Rough figures, taken from calculations and perturbed at random

compound	space group	case	functional	remark	result
hafnon (HfSiO4)	-	nearest-neighbour configuration of La occupying one Hf site and a single Ti atom replacing Hf	approximate HSE06	-	ε(-1/-2) − E_V 4.39 eV
polar orthorhombic HfO2	-	Sc on Hf's site next to Si on Hf's site	approximate HSE06	the host may rearrange around Sc_Hf–Si_Hf(+1); the host may rearrange around Sc_Hf–Si_Hf(+2)	transition level above valence band (+2/+1) 0.84 eV
InGaZnO4	P2/m	Ga substituting for Zn in the first coordination shell of a vacancy on the Zn sublattice, an ordered alloy	approximate HSE06	the host may rearrange around Ga_Zn–v_Zn(+2); a lower state of Ga_Zn–v_Zn(+2) may be missing	ε(+2/-1) above the valence band maximum 1.04 eV
4H-SiC	-	nearest-neighbor pair of Si on the C site and substitutional Ga on the Si sublattice	approximate HSE06	Ga_Si–Si_C can rearrange into a lower defect	location of ε(0/-1) above the valence band edge 1.49 eV
alpha-Al2O3	R-3c	vacant Al site beside F on the O site	approximate HSE06	the host may rearrange around F_O–v_Al(+2); the host may rearrange around F_O–v_Al(+1)	E(+2/+1) − E_VBM 0.97 eV
rutile SnO2	P42/mnm	Zn atom occupying a Sn site paired with a missing O atom	approximate HSE06	-	+1/0 level, VBM-referenced 0.57 eV
monoclinic ZrO2	-	Cl on O's site next to Si on Zr's site	approximate HSE06	the host may rearrange around Cl_O–Si_Zr(+3)	thermodynamic charge transition level (+3/+1) from the valence band 0.68 eV
wurtzite GaN	-	complex of beryllium replacing a gallium atom and calcium substituting for gallium	approximate HSE06	-	0/-1 level, VBM-referenced 0.7 eV
wurtzite ZnO	P63mc	Al_Zn-Sn_Zn pair	approximate HSE06	-	thermodynamic +3/+1 level above the valence band 2.08 eV
hexagonal La2O3	-	F on O's site next to a vacancy of O	approximate HSE06	-	position of the +3/+2 level above the VBM 4.09 eV
diamond (C)	-	boron at a carbon site beside boron on the carbon site	approximate HSE06	-	ε(-1/-2) − E_V 2.74 eV
cubic Sc2O3	Ia-3	fluorine in place of one oxygen atom paired with substitutional nitrogen on the oxygen sublattice	approximate HSE06	-	(-1/-2) level measured from the valence band maximum 5.49 eV
wurtzite AlN	-	empty Al lattice site directly beside the Y-on-Al substitution	approximate HSE06	Y_Al–v_Al can rearrange into a lower defect	0/-1 level, VBM-referenced 1.87 eV
beta-Si3N4	-	Si replacing a N atom beside a Si atom occupying a N site	approximate HSE06	-	E(+2/0) − E_VBM 1.26 eV